# Predictions of a model fitted to DFT for real and hypothetical materials

amorphous SiO2/HfO2 with an oxide layer of 50% Be and 50% Sn; ML-r2SCAN meta-GGA (remark: a learned potential made the glass; this method failed a lab check; the HfO2 is largely crystalline); V_t shift: 0.024 V
LaRuGe2Si [I4mm]; ML-r2SCAN meta-GGA; ΔH_f: -0.67 eV per atom
F-43m BP(110) on Pm-3m BaSnO3(110), fit 2; ML-r2SCAN+rVV10 with HSE06 band edges; VBO (BP relative to BaSnO₃): 2.39 eV
amorphous Te33Al32Sr28Ti7 oxynitride with 21% N; ML-r2SCAN meta-GGA (remark: a learned potential made the glass); predicted E_g (with band tails): 2.48 eV
AlₓGa₁₋ₓSb (x = 0.375)/AlₓGa₁₋ₓAs (x = 0.9375) heterojunction grown on GaSb(001); ML-HSE06 + spin-orbit coupling (remark: this method failed a lab check); CBO (Al₀.₉₃₇₅Ga₀.₀₆₂₅As relative to Al₀.₃₇₅Ga₀.₆₂₅Sb): -0.50 eV
tetragonal Ag2 Ga1 In1 Te4 [I4̄], substitutional Sb on the In site (Sb_In), in the growth limit that most favours this defect; ML-r2SCAN+rVV10 with HSE06 band edges (remark: further charges may be stable); formation energy (E_F = E_g/2): 0.90 eV
GaSe (0001) (P6̄m2) covered by Co₂FeAl (111) (Fm3̄m); ML-r2SCAN+rVV10 (remark: this method failed a lab check); work of interfacial separation: 1.01 J/m²
orthorhombic perovskite yttrium scandate, substitutional Ga on the O site (Ga_O); ML-r2SCAN with HSE06 band edges (remark: further charges may be stable); (1+/0) level relative to the valence band maximum: 3.88 eV
a-Al₂O₃–Zr₃Sr interface, with 4.5 O/nm² at the interface; ML-r2SCAN meta-GGA (remark: a learned potential made the glass); unrelaxed W_sep: 2.62 J/m²
NbB (010)–Ru (0001) interface; ML-r2SCAN+rVV10 (remark: this method failed a lab check); work of separation (WoS): 5.09 J/m²
monoclinic cesium tetrabromozincate (Cs₂ZnBr₄) [P2₁/c]; ML-r2SCAN and r2SCAN+rVV10; static dielectric constant: 6.23
tetragonal Fe2 Ga1 Mn1 Nb4 [I4/mcm]; ML-r2SCAN meta-GGA; ΔH_f: -0.07 eV per atom
CaNdB3O7 [Cmm2]; ML-r2SCAN, quasi-harmonic to first order; α_V/3 at 300 K (r2SCAN): 7.1 ×10⁻⁶ K⁻¹
amorphous La61Fe39 oxide; ML-r2SCAN meta-GGA (remark: a learned potential made the glass); energy of formation: -3.05 eV per atom
ZrRu (100) (Pm3̄m) covered by Na₂Se (111) (Fm3̄m), coincidence cell 3; ML-r2SCAN+rVV10 (remark: this method failed a lab check); work of interfacial separation: 1.21 J/m²
orthorhombic In1 Sc1 Se3 [Pnma], Ga at an interstitial site (Gaᵢ); an ML model of the study of a defect (r2SCAN, against HSE06's band edges) (remark: further charges may be stable); formation energy of the defect with the Fermi level at mid-gap, under growth conditions that favour it: 1.40 eV